trigonal As3 Hf4 Li1 (P-31m, no. 162); ML-r2SCAN; bulk over shear modulus: 1.87
triclinic Ag2 F6 Hg1 Rh1 (P-1, no. 2); ML-r2SCAN+U shifted to the HSE06 gap; refractive index at 589 nm: 2.13
cubic Hf2 Mn1 (Fd-3m, no. 227); ML-r2SCAN; lowest plasmon: 17.2 eV
trigonal Ge2 In6 Mg2 Rh3 Zn4 (P-3m1, no. 164); ML-r2SCAN; absorption of a small sphere in water (700 to 1350 nm): 3.93 μm²/μm³
NaBiO2 (R-3m); ML-r2SCAN with spin–orbit coupling; valence spin splitting: 0.00 meV
monoclinic Ag3 As1 O24 Ru2 S6 (C2, no. 5); ML-r2SCAN+U; volume: 13.1 Å³ per atom
rhombohedral Ba1 F6 Ti1 (R-3m, no. 166), F self-interstitial, in the growth that favours it most; ML-r2SCAN with HSE06 band edges (remark: further charges may be stable); formation energy with Fermi level at valence band top (charge -1): 4.71 eV
monoclinic O11 Ta4 Tl2 (C2/c, no. 15); ML-r2SCAN; gap slope with pressure: -11 meV/GPa